Neural-network predictions for possibly hypothetical materials

We ran ML-r²SCAN on VNi2/ZnSe (110) and found that its interface energy is 1.3 J/m².